Surrogate-model predictions

[ML-predicted r²SCAN+rVV10] SrF2(110) (Fm-3m) on top of AlGaAs2(001) (P-4m2) [zincblende (100)]: work of separation per unit area = 0.4 J/m^2
[ML-predicted r²SCAN+rVV10] F-43m TaRuSb(110) on P2/c InTaO4(110): work of separation per unit area = 1.9 J/m^2
[ML-predicted r²SCAN+rVV10] Zn2SnO4(010) (Imma) [spinel (110)] on top of CuAlO2(01-12) (R-3m): work of separation per unit area = 1.4 J/m^2
[ML-predicted r²SCAN+rVV10] AlB2(0001) (P6/mmm) on top of CoAl(111) (Pm-3m): work of separation per unit area = 4.6 J/m^2
[ML-predicted r²SCAN+rVV10] Be(0001) (P63/mmc) on top of Cs2Se3(110) (Cmc21) (remark: this method failed a lab check: work of separation): work of separation per unit area = 0.8 J/m^2
[ML-predicted r²SCAN+rVV10] HfW2(110) (Fd-3m) on top of LaCuO3(10-14) (R-3c): work of separation per unit area = 5.8 J/m^2
[ML-predicted r²SCAN+rVV10] P-31m Ta2N(10-10) on Pnma FeB(001): work of separation per unit area = 3.9 J/m^2
[ML-predicted r²SCAN+rVV10] Pd4Se(001) (P-421c) on top of Ti5Si3(0001) (P63/mcm): work of separation per unit area = 5 J/m^2
[ML-predicted r²SCAN+rVV10] Im-3m W(100) on P4/mmm TlAlF4(001) (remark: this method failed a lab check: work of separation): work of separation per unit area = 0.6 J/m^2
[ML-predicted r²SCAN+rVV10] TaO2(101) (P42/mnm) on top of TiO2(101) (I41/amd) (remark: this method failed a lab check: work of separation): work of separation per unit area = 2 J/m^2
[ML-predicted r²SCAN+rVV10] Zr(0001)–calcium hexaboride-structured YB6(111) interface (remark: this method has passed no lab check, and failed one on pairs that react): interface separation energy = 3.3 J/m^2
[ML-predicted r²SCAN+rVV10] Sr(001)–Fe2P-structured Pd2Si(10−11) interface (remark: this method has passed no lab check, and failed one on pairs that react): interface separation energy = 2 J/m^2
[ML-predicted r²SCAN+rVV10] Cu3Au(110) (Pm-3m) on top of Rh2O3(100) (Pbcn) (remark: this method failed a lab check: work of separation): work of separation per unit area = 2.3 J/m^2
[ML-predicted r²SCAN+rVV10] NiB(111) (Cmcm) on top of CuAlS2(110) (I-42d) (remark: this method failed a lab check: work of separation): work of separation per unit area = 1 J/m^2
[ML-predicted r²SCAN+rVV10] Cd(0001) on La2SiO5(−101) (X1 oxyorthosilicate structure) (remark: this method failed a lab check: a work of adhesion's change between two substrates): interface separation energy = 0.5 J/m^2
[ML-predicted r²SCAN+rVV10] Fe3Si(110) (Fm-3m) on top of Ba3As2O8(0001) (R-3m) (remark: this method failed a lab check: work of separation): work of separation per unit area = 0.3 J/m^2
[ML-predicted r²SCAN+rVV10] NdSb(100) (Fm-3m) on top of ZrIr3(100) (Pm-3m): work of separation per unit area = 3.1 J/m^2
[ML-predicted r²SCAN+rVV10] Pm-3n Nb3Sn(110) on Fm-3m PbTe(110) (remark: this method failed a lab check: work of separation): work of separation per unit area = 2.4 J/m^2
[ML-predicted r²SCAN+rVV10] TcP3(100) (Pnma) on top of MgAl2C2(10-11) (P-3m1): work of separation per unit area = 1.1 J/m^2
[ML-predicted r²SCAN+rVV10] Fm-3m Pt(111) on Pnnm Ti2Se(010): work of separation per unit area = 4.2 J/m^2
[ML-predicted r²SCAN+rVV10] FeNi3(100) (Pm-3m) on top of Nb3Si(100) (P42/n): work of separation per unit area = 4.5 J/m^2
[ML-predicted r²SCAN+rVV10] C2/m Nb6C5(11-1) on Fm-3m LaH2(111): work of separation per unit area = 2.2 J/m^2
[ML-predicted r²SCAN+rVV10] La(111)–rock salt-structured HfC(110) interface (remark: this method has passed no lab check, and failed one on pairs that react): interface separation energy = 3.7 J/m^2
[ML-predicted r²SCAN+rVV10] C2/m Nb2Se(001) on I4/mmm VNi3(001): work of separation per unit area = 2.6 J/m^2
[ML-predicted r²SCAN+rVV10] P63/mmc Tm(0001) on Pnnm RuAs2(010) (remark: this method failed a lab check: work of separation): work of separation per unit area = 3.5 J/m^2
[ML-predicted r²SCAN+rVV10] Fm-3m PaAs(100) on I4/mmm TiH2(101): work of separation per unit area = 1.4 J/m^2
[ML-predicted r²SCAN+rVV10] Rh(001)–Sn-terminated 211 MAX-structured Ti2SnC(0001) interface (remark: this method has passed no lab check, and failed one on pairs that react): interface separation energy = 4.3 J/m^2
[ML-predicted r²SCAN+rVV10] Cu(001)–cubic perovskite-structured KMgF3(110) interface (remark: this method failed a lab check: a work of adhesion's change between two substrates): interface separation energy = 0.5 J/m^2
[ML-predicted r²SCAN+rVV10] CuBr(110) (F-43m) on top of K2HgO2(001) (I4/mmm): work of separation per unit area = 0.2 J/m^2
[ML-predicted r²SCAN+rVV10] FeRh(110) (Pm-3m) on top of Po(100) (Pm-3m): work of separation per unit area = 1.8 J/m^2
[ML-predicted r²SCAN+rVV10] GaN(10-10) (P63mc) on top of MgCl2(0001) (P-3m1): work of separation per unit area = 0.3 J/m^2
[ML-predicted r²SCAN+rVV10] Rb2PbCl6(110) (Fm-3m) on top of GeS(001) (Pnma): work of separation per unit area = 0.3 J/m^2